Predictions of a model fitted to DFT for materials that may not exist (not simulated directly)

[ML-DFT (r2SCAN)] amorphous Al40Mo38Si22 oxide (remark: a learned potential made the glass): total dielectric constant (electronic + ionic) = 7.37
[ML-DFT (r2SCAN)] amorphous Al68As24Mo8 oxide (remark: a learned potential made the glass): total dielectric constant (electronic + ionic) = 9.0
[ML-DFT (r2SCAN)] amorphous Ge40Mg33Si27 oxide (remark: a learned potential made the glass): total dielectric constant (electronic + ionic) = 7.32
[ML-DFT (r2SCAN)] a-Ga30.9Mg14.5O42N12.6 (remark: a learned potential made the glass): total dielectric constant (electronic + ionic) = 11.5
[ML-DFT (r2SCAN)] a-SnSe4 (remark: a learned potential made the glass): total dielectric constant (electronic + ionic) = 11.3
[ML-DFT (r2SCAN)] amorphous silicon barium lanthanum oxide (Si0.73Ba0.2La0.07O1.765) (remark: a learned potential made the glass): total dielectric constant (electronic + ionic) = 7.6
[ML-DFT (r2SCAN)] amorphous Sn71In16Ga7Si6 oxide (remark: a learned potential made the glass): total dielectric constant (electronic + ionic) = 14.1
[ML-DFT (r2SCAN)] amorphous Ga10Ge7Se83 (remark: a learned potential made the glass): total dielectric constant (electronic + ionic) = 9.5
[ML-DFT (r2SCAN)] amorphous tantalum zirconium titanium germanium oxide (Ta0.5Zr0.33Ti0.14Ge0.03O2.25) (remark: a learned potential made the glass): total dielectric constant (electronic + ionic) = 20.6
[ML-DFT (r2SCAN)] a-IGZO (In:Ga:Zn = 56:37:7) (remark: a learned potential made the glass): total dielectric constant (electronic + ionic) = 14.4
[ML-DFT (r2SCAN)] amorphous hafnium indium silicon oxide (Hf0.38In0.31Si0.31O1.845) (remark: a learned potential made the glass): total dielectric constant (electronic + ionic) = 12.5
[ML-DFT (r2SCAN)] a-Si15.6Hf13La7.6O54.2N9.6 (remark: a learned potential made the glass): total dielectric constant (electronic + ionic) = 13.9
[ML-DFT (r2SCAN)] amorphous Ni57Nb16La14Al13 oxide (remark: a learned potential made the glass): total dielectric constant (electronic + ionic) = 16.4
[ML-DFT (r2SCAN)] amorphous titanium germanium lanthanum oxide (Ti0.39Ge0.35La0.26O1.87) (remark: a learned potential made the glass): total dielectric constant (electronic + ionic) = 17.8
[ML-DFT (r2SCAN)] a-La22.3Si15.7Al1.2O49.3N11.6 (remark: a learned potential made the glass): total dielectric constant (electronic + ionic) = 18.0
[ML-DFT (r2SCAN)] a-Si27.7B11.9O35.1N25.4 (remark: a learned potential made the glass): total dielectric constant (electronic + ionic) = 5.10